Surrogate-model predictions

Crystal & Symmetry & Case & Functional & Remark & Result \\
\hline
BN & F-43m & Mg-on-B substitution adjacent to the F_i defect & ML-estimated HSE06 & shallow levels aren't counted & E(-1/-2) − E_VBM 2.5 eV \\
zinc-blende GaAs & - & single As atom replacing Ga directly beside the As vacancy & ML-HSE06 & - & binding energy (positive if they attract) (As_Ga(0) + v_As(-1) → As_Ga–v_As(-1)) 1.39 eV \\
HfZrO4 & Pc & Zn replacing a Zr atom paired with a Zn atom occupying a Zr site, an ordered alloy & surrogate HSE06 & - & energy gain upon Zn_Zr(0) + Zn_Zr(+1) → Zn_Zr–Zn_Zr(+1) 1.15 eV \\
4H-SiC & - & first-neighbour pair formed by the V_C defect and interstitial Cr & ML-estimated HSE06 & - & complex binding energy, v_C(-1) + Cr_i(0) → v_C–Cr_i(-1) 4.05 eV \\
polar orthorhombic HfO2 & - & F on O's site next to Si on O's site & surrogate HSE06 & shallow levels aren't counted & -1/-3 thermodynamic level (from VBM) 5.56 eV \\
rutile SnO2 & - & Al on Sn's site next to interstitial Cu & ML-HSE06 & - & binding energy (positive if they attract) (between neutral defects) 3.03 eV \\
c-Si & - & complex of silver in place of one silicon atom and an extra, interstitial iron atom & ML-HSE06 & - & binding energy (positive if they attract) (Ag_Si(-1) + Fe_i(0) → Ag_Si–Fe_i(-1)) 1.15 eV \\
ZnTe & F-43m & Be_Zn-F_Te pair & ML-HSE06 & - & pair binding energy for a Fermi level at the conduction band's bottom 0.21 eV \\
wurtzite AlN & - & interstitial Mo atoms carrying total charge 0 & ML-predicted HSE06 & - & rate-limiting migration barrier 2.36 eV \\
fluorite CaF2 & - & nearest-neighbor pair of an extra, interstitial F atom and an extra, interstitial Cu atom & ML-estimated HSE06 & - & neutral complex dissociation energy 6.86 eV \\
La2O3 & - & mobile interstitial Si with charge +2, hexagonal & ML-r2SCAN & - & migration enthalpy 1.53 eV \\
tetragonal GeO2 & - & Zr on Ge's site next to interstitial F & estimated HSE06 & shallow levels aren't counted & (+1/0) level measured from the valence band maximum 0.38 eV \\